FeSeSi2O8 (I-4m2) by ML-r2SCAN meta-GGA => G 67 GPa
Sr3GaO5 (I4/mcm) by ML-r2SCAN+U => G 41.9 GPa